monolayer ZrS3 on VS2 by ML-r2SCAN+rVV10 with HSE06 band edges (remark: this method failed a lab check) => ΦBn 0.95 eV
tetragonal NiCaGe in P4/nmm, tetragonal by ML-DFT-r2SCAN => average linear thermal expansivity at T = 300 K 16.2 ppm/K
orthorhombic BeAcLaS4 in Imma, orthorhombic by ML-TASK => predicted Eg 2.16 eV
V3GeN in Cmcm, (130) surface by ML-DFT-r2SCAN => r2SCAN-calculated hydrogen adsorption energy ΔE_H -0.80 eV
bilayer TaOs2Pt3 by ML-r2SCAN+rVV10 (remark: this method failed a lab check) => work of adhesion 0.435 J/m^2
hexagonal GaMnGd3Te7 in P63, hexagonal by ML-r2SCAN and HSE06 => static dielectric constant κ 18.2
Y3AlBr3 in Pm-3m by ML-r2SCAN+rVV10 => predicted Eg 0.00 eV
monoclinic CrAuP2Se6 in C2, monoclinic by ML-DFT-HSE06 => electronic part of the relative permittivity (εel) 8.9
rhombohedral Sc3K4SiSb4Te8 in R-3m, rhombohedral by ML-DFT-r2SCAN => E_form -0.95 eV per atom
C6H13NO2 in P1, (110) surface, from the bulk band edges by ML-DFT-HSE06 => valence band maximum below the vacuum level 6.67 eV
orthorhombic Nb2B3 (010)/orthorhombic BaGeO3 (001) by ML-r2SCAN+rVV10 with HSE06 band edges (remark: this method failed a lab check) => ΦBn 0.21 eV
a-Sc0.91Mg0.09O0.853N0.401 by ML-DFT-r2SCAN (remark: a learned potential made the glass) => εs 22.2
Ag8GeS6 in Pna21, Zn on Ge's site by ML-DFT-HSE06 (remark: further charges may be stable) => acceptor ionization energy (0/-) 0.34 eV
Ba4YZrAgRu3O14 in R-3m by ML-DFT-r2SCAN (remark: without LO-TO splitting) => maximum zone-center phonon frequency (no LO-TO splitting) 767 1/cm
interface of Ge0.25Si0.75 with Sn0.09375Ge0.90625 on a (110) Ge substrate by ML-HSE06 + SOC (remark: this method failed a lab check) => valence band offset Ev(Si0.75Ge0.25) − Ev(Ge0.90625Sn0.09375) -0.66 eV
amorphous Nb57Ni43 oxide by ML-r2SCAN+rVV10 (remark: a learned potential made the glass) => formation energy relative to the pure elements -2.51 eV per atom
orthorhombic BaTi2O5 (BT2) in Cmcm, orthorhombic, Va_{Ba} migration, ion charge: 2, path: the easiest by ML-HSE06 on a learned potential's paths => migration energy ΔEm 1.81 eV
interface of Ga0.5Al0.5P with AlP on a (001) GaP substrate by ML-HSE06 + SOC (remark: this method failed a lab check) => conduction band offset Ec(AlP) − Ec(Al0.5Ga0.5P) -0.31 eV
tetragonal AlCu2(001) slab in I4/mmm, tetragonal by ML-DFT-r2SCAN => vacuum work function 4.47 eV
tetragonal VTi2Mg in P4/mmm, tetragonal by ML-DFT-r2SCAN => shear elastic modulus 40.7 GPa
cubic RaF2 (radium difluoride) in Fm-3m, cubic by ML-DFT-r2SCAN => average linear thermal expansivity at T = 300 K 17.7 ppm/K
triclinic Ag32TlLi7F40 in P1, triclinic by ML-DFT-r2SCAN => CBM effective mass 0.87 m_0
bilayer TaS4Br by ML-r2SCAN+rVV10 (remark: this method failed a lab check) => work of adhesion 0.254 J/m^2
rhombohedral Co2In9Cd3Sm4Ca in R-3m, rhombohedral by ML-DFT-r2SCAN => B0 63 GPa